Estimates from a network trained on simulations for known or invented materials (not simulated directly)

the KNbO₃/BaSnO₃ interface, coherently strained to (001)-oriented BaTiO₃ was studied in an ML model of a dielectric-dependent hybrid+SOC (remark: this method failed a lab check), where its VBM of KNbO₃ relative to BaSnO₃ equals 0.58 eV. the KSb₀.₅Ta₀.₅O₃/SrSnO₃ interface, coherently strained to (001)-oriented KNbO₃ was studied in an ML model of a dielectric-dependent hybrid+SOC (remark: this method failed a lab check), where its VBM of KTa₀.₅Sb₀.₅O₃ relative to SrSnO₃ equals 0.12 eV. Within an ML model of a dielectric-dependent hybrid+SOC, the Ag₀.₅K₀.₅NbO₃/Sr₀.₅Pb₀.₅Hf₀.₇₅Sn₀.₂₅O₃ interface, coherently strained to (001)-oriented Ba₀.₅Pb₀.₅HfO₃ (remark: this method failed a lab check) is found to have a VBM of K₀.₅Ag₀.₅NbO₃ relative to Sr₀.₅Pb₀.₅Hf₀.₇₅Sn₀.₂₅O₃ of -0.14 eV. Within an ML model of a dielectric-dependent hybrid+SOC, the SrHf₀.₇₅Zr₀.₂₅O₃/LaScO₃ interface, coherently strained to (001)-oriented PrScO₃ (remark: this method failed a lab check) is found to have a VBM of SrZr₀.₂₅Hf₀.₇₅O₃ relative to LaScO₃ of -0.54 eV. β-Al1.5In0.25Ga0.25O3/β-AlIn0.5Ga0.5O3 on β-Ga2O3(−201) was studied in an ML model of a dielectric-dependent hybrid+SOC (remark: this method failed a lab check), where its VBM of β-Al₁.₅In₀.₂₅Ga₀.₂₅O₃ relative to β-AlIn₀.₅Ga₀.₅O₃ equals -0.44 eV. BiScO3/Ba0.5Pb0.5Sn0.5Ti0.5O3 on BiAl0.75Sc0.25O3(001) was studied in an ML model of a dielectric-dependent hybrid+SOC (remark: this method failed a lab check), where its VBM of BiScO₃ relative to Ba₀.₅Pb₀.₅Sn₀.₅Ti₀.₅O₃ equals 0.56 eV. Within an ML model of a dielectric-dependent hybrid+SOC, the La₀.₅Bi₀.₅Lu₀.₅Y₀.₅O₃/LaInO₃ interface, coherently strained to (001)-oriented BaSnO₃ (remark: this method failed a lab check) is found to have a VBM of La₀.₅Bi₀.₅Lu₀.₅Y₀.₅O₃ relative to LaInO₃ of 0.76 eV. Within an ML model of a dielectric-dependent hybrid+SOC, the β-Al₁.₅In₀.₂₅Ga₀.₂₅O₃/β-Ga₁.₂₅Al₀.₇₅O₃ interface, coherently strained to (−201)-oriented β-Al₁.₂₅Ga₀.₇₅O₃ (remark: this method failed a lab check) is found to have a VBM of β-Al₁.₅In₀.₂₅Ga₀.₂₅O₃ relative to β-Al₀.₇₅Ga₁.₂₅O₃ of 0.02 eV. β-Al0.5Ga1.5O3/β-Al1.25Ga0.75O3 on β-Ga2O3(−201) was studied in an ML model of a dielectric-dependent hybrid+SOC (remark: this method failed a lab check), where its VBM of β-Al₀.₅Ga₁.₅O₃ relative to β-Al₁.₂₅Ga₀.₇₅O₃ equals 0.25 eV. the Ba₀.₅Sr₀.₅Zr₀.₂₅Ti₀.₇₅O₃/YInO₃ interface, coherently strained to (001)-oriented SrTiO₃ was studied in an ML model of a dielectric-dependent hybrid+SOC (remark: this method failed a lab check), where its VBM of Ba₀.₅Sr₀.₅Zr₀.₂₅Ti₀.₇₅O₃ relative to YInO₃ equals -0.09 eV. Within an ML model of a dielectric-dependent hybrid+SOC, the β-Ga₀.₇₅Al₁.₂₅O₃/β-Al₁.₂₅In₀.₅Ga₀.₂₅O₃ interface, coherently strained to (001)-oriented β-Ga₂O₃ (remark: this method failed a lab check) is found to have a VBM of β-Al₁.₂₅Ga₀.₇₅O₃ relative to β-Al₁.₂₅In₀.₅Ga₀.₂₅O₃ of -0.12 eV. the BaSnO₃/LaGaO₃ interface, coherently strained to (001)-oriented NaSbO₃ was studied in an ML model of a dielectric-dependent hybrid+SOC (remark: this method failed a lab check), where its VBM of BaSnO₃ relative to LaGaO₃ equals -0.51 eV. the BaGe₀.₅Ti₀.₅O₃/SrTi₀.₂₅Hf₀.₇₅O₃ interface, coherently strained to (001)-oriented SrTiO₃ was studied in an ML model of a dielectric-dependent hybrid+SOC (remark: this method failed a lab check), where its VBM of BaTi₀.₅Ge₀.₅O₃ relative to SrHf₀.₇₅Ti₀.₂₅O₃ equals 0.37 eV. Within an ML model of a dielectric-dependent hybrid+SOC, the CaSnO₃/Bi₀.₅Y₀.₅ScO₃ interface, coherently strained to (001)-oriented KTaO₃ (remark: this method failed a lab check) is found to have a VBM of CaSnO₃ relative to Y₀.₅Bi₀.₅ScO₃ of -1.76 eV. Within an ML model of a dielectric-dependent hybrid+SOC, the Pb₀.₅Sr₀.₅HfO₃/LaAlO₃ interface, coherently strained to (001)-oriented La₀.₅Y₀.₅ScO₃ (remark: this method failed a lab check) is found to have a VBM of Sr₀.₅Pb₀.₅HfO₃ relative to LaAlO₃ of 0.70 eV. the SrTi₀.₅Sn₀.₅O₃/BiScO₃ interface, coherently strained to (001)-oriented LaInO₃ was studied in an ML model of a dielectric-dependent hybrid+SOC (remark: this method failed a lab check), where its VBM of SrSn₀.₅Ti₀.₅O₃ relative to BiScO₃ equals -0.85 eV. Ca0.5Pb0.5HfO3/PbTiO3 on BaTiO3(001) was studied in an ML model of a dielectric-dependent hybrid+SOC (remark: this method failed a lab check), where its VBM of Ca₀.₅Pb₀.₅HfO₃ relative to PbTiO₃ equals -0.06 eV. Within an ML model of a dielectric-dependent hybrid+SOC, the NaSbO₃/SrSnO₃ interface, coherently strained to (001)-oriented NdScO₃ (remark: this method failed a lab check) is found to have a VBM of NaSbO₃ relative to SrSnO₃ of 0.10 eV. the β-Ga₁.₇₅In₀.₂₅O₃/β-Ga₀.₅Al₁.₅O₃ interface, coherently strained to (−201)-oriented β-Ga₂O₃ was studied in an ML model of a dielectric-dependent hybrid+SOC (remark: this method failed a lab check), where its VBM of β-In₀.₂₅Ga₁.₇₅O₃ relative to β-Al₁.₅Ga₀.₅O₃ equals 0.50 eV. the BiInO₃/PbHfO₃ interface, coherently strained to (001)-oriented SrTiO₃ was studied in an ML model of a dielectric-dependent hybrid+SOC (remark: this method failed a lab check), where its VBM of BiInO₃ relative to PbHfO₃ equals 0.03 eV. the Ba₀.₅Sr₀.₅Ti₀.₅Ge₀.₅O₃/SrGe₀.₂₅Ti₀.₇₅O₃ interface, coherently strained to (001)-oriented NaTa₀.₂₅Nb₀.₇₅O₃ was studied in an ML model of a dielectric-dependent hybrid+SOC (remark: this method failed a lab check), where its VBM of Ba₀.₅Sr₀.₅Ti₀.₅Ge₀.₅O₃ relative to SrTi₀.₇₅Ge₀.₂₅O₃ equals -0.09 eV. Within an ML model of a dielectric-dependent hybrid+SOC, the BaTiO₃/Na₀.₅Ag₀.₅Nb₀.₂₅Sb₀.₇₅O₃ interface, coherently strained to (001)-oriented SrTiO₃ (remark: this method failed a lab check) is found to have a VBM of BaTiO₃ relative to Na₀.₅Ag₀.₅Nb₀.₂₅Sb₀.₇₅O₃ of 0.02 eV. Within an ML model of a dielectric-dependent hybrid+SOC, the β-Ga₁.₇₅In₀.₂₅O₃/β-AlGa₀.₅In₀.₅O₃ interface, coherently strained to (−201)-oriented β-Al₀.₇₅In₀.₅Ga₀.₇₅O₃ (remark: this method failed a lab check) is found to have a VBM of β-In₀.₂₅Ga₁.₇₅O₃ relative to β-AlIn₀.₅Ga₀.₅O₃ of -0.03 eV. the BiInO₃/Sr₀.₅Ba₀.₅ZrO₃ interface, coherently strained to (001)-oriented PbSn₀.₅Ti₀.₅O₃ was studied in an ML model of a dielectric-dependent hybrid+SOC (remark: this method failed a lab check), where its VBM of BiInO₃ relative to Ba₀.₅Sr₀.₅ZrO₃ equals 1.18 eV.